Rough figures, taken from calculations and perturbed at random.

Density functional theory with approximate HSE puts the association energy (energy released on pairing) for neutral pair from neutral constituents for the aluminum–vacancy pair in diamond (C) at 7.40 eV.
The value we adopt for the approximate HSE association energy (energy released on pairing) for neutral pair from neutral constituents of oxygen in an interstitial position next to a substitutional selenium impurity in diamond cubic Si (Fd3̄m) is 0.2 eV.
At the approximate HSE level, the association energy (energy released on pairing) for neutral pair from neutral constituents for indium-site tin next to gallium-site silicon in InGaZnO₄ (P2/m, long-range-ordered alloy) is about -0.9 eV.
Within the approximate HSE approximation, the association energy (energy released on pairing) for neutral pair from neutral constituents for a gallium-on-arsenic antisite defect next to a gallium-on-arsenic antisite defect in zinc-blende GaAs (F4̄3m) takes the value 0.71 eV.
In the case of F on O's site next to a vacancy of O in monoclinic ZrO2 (P21/c), the association energy (energy released on pairing) for neutral pair from neutral constituents from approximate HSE is 0.21 eV.
